{"formula": "CsLaMo2O8", "sg": "P-3m1", "xc": "ML-HSE06", "estimated band gap [eV]": 5.71}